Estimates only: a machine-learned model predicted what each named method would give, and no value below is a calculation or measurement. Some random noise has been added.

Within the ML-r2SCAN approximation, the segregation energy (final minus initial energy as the dopant leaves the semiconductor interior for the best interface site) for substitutional Al on the Ge site sitting between the Ag film and the Ge(111) surface (remark: an idealized interface) takes the value 0.0 eV.
The ML-HSE06 prediction for the defect binding energy (pair and separate parts all uncharged, positive means bound) of the 1NN complex of a single Zr atom replacing Si with Fe at an interstitial site in α-quartz SiO2 is about 0.8 eV.
[ML-HSE06] The binding energy for the nearest-neighbour pair of one Re atom in place of a host Hf atom and As on the Hf sublattice in HfO2 (P21/c) (remark: all defects neutral) is 4.76 eV.
For the N vacancy paired with Cl on the N sublattice at nearest-neighbour distance in cubic BN, the neutral-pair binding energy (positive when the pair is more stable than its separate neutral parts) expected from ML-HSE06 is about 3.0 eV.
The predicted bulk-to-interface transfer energy (dopant energy at the best interface site minus that in the semiconductor) for the PdSi/Ge(001) interface with one Ti atom in an interstitial position (remark: an idealized interface), using ML-r2SCAN, is -2.9 eV.
Based on ML-HSE06, the total association energy (energy released when the vacancy and all dopants come together, all species neutral) for a monovacancy with three Bi and one In substituted in its first shell in Ge (Fd-3m) is estimated at about 5.4 eV.
Within the ML-HSE06 approximation, the interstitial-to-cluster binding energy for the complex formed when the C_i defect joins the dopant-decorated vacancy Zn2V in germanium (remark: all defects neutral) takes the value 4.18 eV.
The ML-HSE06 number for the pair binding energy (energy of the isolated neutral defects minus that of the neutral pair) of a single vanadium atom replacing Si directly beside a single N vacancy in β-Si3N4 is 2.08 eV.
For Ca(111) in contact with N-ended Ta2N(11-21) (ε-Fe2N structure) across an interface containing H impurities at 2.9e14 cm⁻² (remark: not checked against measurements), we find the ML-r2SCAN interfacial work of separation to be 1.6 J/m².
The ML-r2SCAN+rVV10 data give the relaxed separation work for the Cr(110)/LiTaO3(10-10) (lithium niobate structure) junction incorporating an amount of Zr equivalent to 0.17 ML (remark: this method failed a lab check: a work of adhesion's change between two substrates) as 1.5 J/m².
The relaxed adhesion energy (work per area to split the interface, minimized over which surface keeps the impurity) obtained with ML-r2SCAN+rVV10 for Au(111) on LiTaO3(10-10) (lithium niobate structure) with 1.3e15 atoms/cm² of C between them (remark: this method failed a lab check: a work of adhesion's change between two substrates) is 0.3 J/m2.
The ML-HSE06 value of the binding energy for substitutional Cr on the Si site with substitutional Sn on the Si site as its nearest neighbour in silicon (remark: all defects neutral) is 0.5 eV.
The value we adopt for the ML-HSE06 pair binding energy (energy of the isolated neutral defects minus that of the neutral pair) of the Cr-on-Si substitution and a single Nb interstitial on neighbouring sites in silicon is 2.2 eV.
With exchange and correlation described by ML-HSE06, the pair binding strength (energy by which the neutral pair lies below its separate neutral constituents) for the 1NN complex of the Br-on-As substitution with the F-on-As substitution in In0.5Ga0.5As, with In and Ga in alternate (001) planes (the real alloy is mostly random) is 1.0 eV.
For the neutral-pair binding energy for the nearest-neighbour configuration of interstitial O and Se at a site normally held by As in zinc-blende GaAs, the ML-HSE06 value is 1.02 eV.
For the impurity-modified work of separation for an overlayer of CuAu(101) on MoO2(-101) (tugarinovite structure) with a sheet density of 6.5e14 N atoms per cm² at the buried interface (remark: not checked against measurements), the ML-r2SCAN value is about 0.6 J/m².
With ML-r2SCAN, the segregation energy per dopant atom for substitutional Be placed at the Al (fcc)-on-Si(111) interface (remark: an idealized interface) is -1.2 eV.
At the ML-HSE06 level, the binding energy (separated minus paired, all defects neutral) for the V_O defect paired with the Br-on-O substitution at nearest-neighbour distance in anatase TiO2 is 0.1 eV.
